Estimates, from a fitted model

# ML-estimated enthalpy of formation from the elements [eV/atom]; ML-estimated characteristic Debye temperature [K]; ML-estimated compression modulus [GPa]; ML-estimated thermal conductivity [W/(m K)]; ML-estimated Young modulus [GPa]
Bi2AlCs7F16, -2.9 185 26 0.458 32
Y(LiS)3, -1.9 421 48 3.13 79
MnTe3, -0.30 183 29 1.28 50
Al3Cs3P4, -0.80 224 27 1.88 38
AgCSeN, 0.33 132 16 1.00 17
Mn3Ag2Se7, -0.46 180 53 2.62 40
HfP4, -0.65 414 100 5.5 150
Ba(CuB)2, -0.09 325 66 17.9 100
CdH, 0.11 215 42 12.8 45
Ti0.7Fe0.3Te1.33, -0.70 227 51 1.34 77
Eu2Ge2O7, -2.7 386 120 4.37 140
Ni2SeO5, -1.1 467 110 5.9 140
Zn3Yb, -0.33 264 64 28.2 90
HoKH4, -0.50 321 31 3.49 52
ErBe13, -0.18 885 120 52 270
LaAl0.2Ni4.8, -0.28 371 140 29.2 160
P63/mcm Pb3Hf5, -0.37 179 100 4.99 110
CrZnH6O7, -1.3 375 36 1.61 44
P3Pr5, -1.3 253 70 7.0 90
Fm-3m ZrRb2Br6, -1.9 136 13 0.58 18
SnZrSb2Se6, -0.67 195 36 0.95 46
Zn6P7, -0.31 385 80 2.78 120
ZnMoS4, -0.62 242 26 3.63 38
Na2TeH2Se5, -0.40 167 17 0.66 20
SrCeSe3, -2.1 217 51 1.22 59
MgH4(FO)2, -2.0 499 34 3.54 59
P63/m CoCl3, -0.9 220 21 1.90 32
K2Ta2GePtO9, -2.4 350 100 1.50 120
PdSe2Br6, -0.29 120 11 1.19 15
PtK2F4, -2.3 233 28 1.37 36
CuHf, -0.19 253 120 29.3 130
PF7, -2.3 196 8 2.09 13